Surrogate-model predictions

compound	method	remark	work of separation [J/m2]
Fm3̄m lead telluride (100) grown on R3̄c neodymium aluminate (011̄2)	estimated r2SCAN+rVV10	-	0.7
Pnnm copper diselenide (001) grown on P6₃/mmc manganese telluride (101̄2)	estimated r2SCAN+rVV10	this method failed a lab check: work of separation	0.59